Crystal; Functional; Remark; Energy of formation [eV per atom]
a-MgGeOxNy (Mg:Ge = 62:38, O:N = 72:28); ML-r2SCAN meta-GGA; a learned potential made the glass; -2.03
a-Ge₀.₃₃As₀.₂₇Se₀.₄; ML-r2SCAN+D3; a learned potential made the glass; -0.05